Properties predicted by machine learning for possibly hypothetical materials (not simulated directly):

We ran ML-r²SCAN on ThPd3(221) surface (space group Pm-3m) and found that its surface energy γ is 1.47 J m-2.